{"compound": "Ni3Ru on amorphous HfO2 with 4.5 O/nm² between them", "method": "ML-r²SCAN", "remark": "a learned potential made the glass", "unrelaxed W_sep [J m⁻²]": 2.5}
{"compound": "Rh3Sc on amorphous Al2O3", "method": "ML-r²SCAN", "remark": "a learned potential made the glass", "unrelaxed W_sep [J m⁻²]": 2.6}
{"compound": "largely disordered Ni3Zr/amorphous SiO2", "method": "ML-r²SCAN", "remark": "a learned potential made the glass", "unrelaxed W_sep [J m⁻²]": 2.4}
{"compound": "largely disordered La3Y/amorphous ZrO2", "method": "ML-r²SCAN", "remark": "a learned potential made the glass", "unrelaxed W_sep [J m⁻²]": 4.5}
{"compound": "CdLu/amorphous Al2O3", "method": "ML-r²SCAN", "remark": "a learned potential made the glass", "unrelaxed W_sep [J m⁻²]": 2.8}
{"compound": "Pt3Ca on amorphous HfO2", "method": "ML-r²SCAN", "remark": "a learned potential made the glass", "unrelaxed W_sep [J m⁻²]": 2.4}
{"compound": "OsMn on amorphous ZrO2", "method": "ML-r²SCAN", "remark": "a learned potential made the glass", "unrelaxed W_sep [J m⁻²]": 2.6}
{"compound": "CdSi3/amorphous Al2O3, interfacial oxygen 7 nm⁻²", "method": "ML-r²SCAN", "remark": "a learned potential made the glass", "unrelaxed W_sep [J m⁻²]": 2.5}
{"compound": "HfSr/amorphous HfO2", "method": "ML-r²SCAN", "remark": "a learned potential made the glass", "unrelaxed W_sep [J m⁻²]": 2.7}
{"compound": "crystalline Cr3Ag/amorphous HfO2", "method": "ML-r²SCAN", "remark": "a learned potential made the glass", "unrelaxed W_sep [J m⁻²]": 2.2}
{"compound": "Mg3Al/amorphous ZrO2", "method": "ML-r²SCAN", "remark": "a learned potential made the glass", "unrelaxed W_sep [J m⁻²]": 2.0}
{"compound": "crystalline Ir3Cu/amorphous HfO2, interfacial oxygen 7 nm⁻²", "method": "ML-r²SCAN", "remark": "a learned potential made the glass", "unrelaxed W_sep [J m⁻²]": 1.7}
{"compound": "largely disordered Co3Lu/amorphous HfO2", "method": "ML-r²SCAN", "remark": "a learned potential made the glass", "unrelaxed W_sep [J m⁻²]": 3.7}
{"compound": "crystalline Ti3ZrN4 on amorphous Al2O3", "method": "ML-r²SCAN", "remark": "a learned potential made the glass", "unrelaxed W_sep [J m⁻²]": 1.3}
{"compound": "Sr3Mn/amorphous Al2O3", "method": "ML-r²SCAN", "remark": "a learned potential made the glass", "unrelaxed W_sep [J m⁻²]": 2.5}
{"compound": "Y3Al/amorphous ZrO2", "method": "ML-r²SCAN", "remark": "a learned potential made the glass", "unrelaxed W_sep [J m⁻²]": 4.4}
{"compound": "InNi/amorphous HfSiO4, interfacial oxygen 2 nm⁻²", "method": "ML-r²SCAN", "remark": "a learned potential made the glass", "unrelaxed W_sep [J m⁻²]": 0.9}
{"compound": "BiTc/amorphous ZrO2, interfacial oxygen 2 nm⁻²", "method": "ML-r²SCAN", "remark": "a learned potential made the glass", "unrelaxed W_sep [J m⁻²]": 1.1}
{"compound": "Mo3Ru/amorphous HfO2, interfacial oxygen 7 nm⁻²", "method": "ML-r²SCAN", "remark": "a learned potential made the glass", "unrelaxed W_sep [J m⁻²]": 2.8}
{"compound": "AlTc/amorphous SiO2", "method": "ML-r²SCAN", "remark": "a learned potential made the glass", "unrelaxed W_sep [J m⁻²]": 0.8}
{"compound": "Nb3Ru/amorphous Al2O3", "method": "ML-r²SCAN", "remark": "a learned potential made the glass", "unrelaxed W_sep [J m⁻²]": 2.7}
{"compound": "MnRu/amorphous HfO2", "method": "ML-r²SCAN", "remark": "a learned potential made the glass", "unrelaxed W_sep [J m⁻²]": 2.2}
{"compound": "V3Tl/amorphous Al2O3", "method": "ML-r²SCAN", "remark": "a learned potential made the glass", "unrelaxed W_sep [J m⁻²]": 0.9}
{"compound": "CoRe on amorphous HfO2 with 2 O/nm² between them", "method": "ML-r²SCAN", "remark": "a learned potential made the glass", "unrelaxed W_sep [J m⁻²]": 2.6}
{"compound": "AlTl/amorphous ZrO2", "method": "ML-r²SCAN", "remark": "a learned potential made the glass", "unrelaxed W_sep [J m⁻²]": 1.3}
{"compound": "PdW/amorphous HfO2", "method": "ML-r²SCAN", "remark": "a learned potential made the glass", "unrelaxed W_sep [J m⁻²]": 1.6}
{"compound": "Pb3Ru/amorphous Al2O3", "method": "ML-r²SCAN", "remark": "a learned potential made the glass", "unrelaxed W_sep [J m⁻²]": 0.2}
{"compound": "crystalline WAlN2/amorphous SiO2", "method": "ML-r²SCAN", "remark": "a learned potential made the glass", "unrelaxed W_sep [J m⁻²]": 1.6}
{"compound": "Hf3Zr/amorphous HfSiO4", "method": "ML-r²SCAN", "remark": "a learned potential made the glass", "unrelaxed W_sep [J m⁻²]": 3.0}
{"compound": "ReSi/amorphous HfO2", "method": "ML-r²SCAN", "remark": "a learned potential made the glass", "unrelaxed W_sep [J m⁻²]": 1.8}
{"compound": "Au3Fe/amorphous Al2O3", "method": "ML-r²SCAN", "remark": "a learned potential made the glass", "unrelaxed W_sep [J m⁻²]": 0.7}
{"compound": "Y3Sc/amorphous ZrO2", "method": "ML-r²SCAN", "remark": "a learned potential made the glass", "unrelaxed W_sep [J m⁻²]": 4.9}